Predictions of a model fitted to DFT for known or invented materials (not first-principles results).

| Crystal | Symmetry | Case | Method | Remark | Result |
|---|---|---|---|---|---|
| orthorhombic TlPbCl3 (thallium lead trichloride) | Pnma | - | ML-r²SCAN+rVV10 | - | bulk modulus K 26 GPa |
| monoclinic Ag2TeS2 | Pc | - | ML-DFT (r2SCAN) | - | hole effective mass mh* 0.9 m_0 |
| rhombohedral Pt4Hf3S14 | R-3 | - | ML-r²SCAN+rVV10 | - | r2SCAN-BTE orientationally averaged lattice thermal conductivity at 300 K in the isotopically pure limit 12 W/m·K |
| monoclinic YTaO4 (yttrium orthotantalate) | P2/c | (11-1)-oriented surface, from the bulk band edges | ML-DFT (r2SCAN) | - | valence band maximum below the vacuum level 7.5 eV |
| NaCl (001) (rock salt type)/Ir (001) interface | - | - | ML-r²SCAN+rVV10 with HSE06 band edges | - | n-type SBH 3.2 eV |
| Fm-3m Ag (100) on a Fddd InOF (100) substrate | - | - | ML-r²SCAN+rVV10 with HSE06 band edges | this method failed a lab check | n-type SBH 0.0 eV |
| crystalline Cu/amorphous ZrO2 interface | - | - | ML-DFT (r2SCAN) | a learned potential made the glass; this method failed a lab check | effective work function of the metal on the dielectric 4.2 eV |
| tetragonal TlCu4Se3 | P4/mmm | - | ML-r²SCAN+rVV10 | - | bulk modulus K 53 GPa |
| triclinic Sr4Ca8Ga9Co2Si | P1 | - | ML-DFT (r2SCAN) | - | E_f -0.4 eV atom⁻¹ |
| monoclinic ordered RbK0.4Na1.6VO4 | C2 | - | ML-r²SCAN+rVV10 | - | conduction-band effective mass 11 m_0 |
| ZnCdH10N16O12 | P21/m | - | ML-r²SCAN+rVV10 | - | hole effective mass mh* 11 m_0 |
| triclinic ThMo6Se2S6 | P-1 | - | ML-DFT (r2SCAN) | - | shear modulus G 56 GPa |
| In0.625Al0.3125Ga0.0625As/Zn0.875Mg0.125S0.3125Te0.6875 heterostructure grown on GaSb(110) | - | - | ML-HSE06 + spin-orbit coupling | this method failed a lab check | conduction band offset Ec(Zn0.875Mg0.125S0.3125Te0.6875) − Ec(In0.625Al0.3125Ga0.0625As) 0.7 eV |
| orthorhombic Bi2CuSbS5 | Cmc21 | - | ML-DFT (r2SCAN) | - | r2SCAN electronic dielectric constant 13 |
| tetragonal PtPd3 | I4/mmm | - | ML-DFT (r2SCAN) | - | electrical resistivity at 300 K 10 uOhm cm |
| Hf2Pt3Au | P4mm | - | ML-DFT (r2SCAN) | - | plasma frequency 4.5 eV |
| triclinic Ra2As2O7 | P-1 | (010)-oriented surface, from the bulk band edges | ML-DFT (r2SCAN) | - | valence band maximum below the vacuum level 6.9 eV |
| triclinic Cs7TlFeO8 | P-1 | - | ML-DFT (r2SCAN) | - | E_f -1.3 eV atom⁻¹ |
| orthorhombic Cu2CdGeS4 (copper cadmium germanium sulfide) | Pmn21 | - | ML-DFT (r2SCAN) | - | r2SCAN electronic dielectric constant 7.8 |
| orthorhombic Ba2Si2Te5 | Pna21 | - | ML-r²SCAN+rVV10 | - | conduction-band effective mass 0.7 m_0 |
| ML MoSe2 supported on ZrSiS | - | - | ML-r²SCAN+rVV10 with HSE06 band edges | this method failed a lab check | n-type SBH 1.1 eV |
| β-Al1.25In0.5Ga0.25O3/β-Al0.25In0.25Ga1.5O3 heterostructure grown on β-Ga2O3(001) | - | - | an ML model of a dielectric-dependent hybrid + spin-orbit coupling | this method failed a lab check | conduction band offset Ec(β-Al0.25In0.25Ga1.5O3) − Ec(β-Al1.25In0.5Ga0.25O3) -0.4 eV |
| tetragonal La2Ni3InSn4 | P-4m2 | (112)-oriented surface | ML-RPBE | - | E_ads(Cl) from RPBE -1.6 eV |
| Na2FeP2O6 | C2/m | - | ML-r²SCAN+U | - | hole effective mass mh* 18 m_0 |
| Pm-3m FeRh(110) on P42/nmc HfO2(100), fit 3 | - | - | ML-r²SCAN+rVV10 | this method failed a lab check | work of separation 1.7 J m-2 |
| R-3m PdCoO2 (0001) on a Pnma P2O5 (100) substrate | - | - | ML-r²SCAN+rVV10 with HSE06 band edges | this method failed a lab check | n-type SBH 1.8 eV |
| a-Al7As28Te65 | - | - | ML-r²SCAN+rVV10 | a learned potential made the glass | formation energy 0.0 eV atom⁻¹ |
| tetragonal ordered Mg0.25Cd0.75Te | I-42m | - | ML-r²SCAN and r²SCAN+rVV10 | - | static dielectric constant ε0 9 |
| orthorhombic Ba2OSe | Pmm2 | point defect Vac_{O}[0], O-rich chemical potentials | ML-r²SCAN+U | - | formation enthalpy 5.8 eV |
| WB2–Ge (100) interface | - | - | ML-r²SCAN with HSE06 band edges | this method failed a lab check | n-type SBH 0.6 eV |
| BaC2O4 | P-1 | (23-1) surface | ML-DFT (r2SCAN) | - | valence band maximum below the vacuum level 6.2 eV |
| Na2O (111) (antifluorite type)/Cu (001) interface | - | - | ML-r²SCAN+rVV10 with HSE06 band edges | - | n-type SBH 2.5 eV |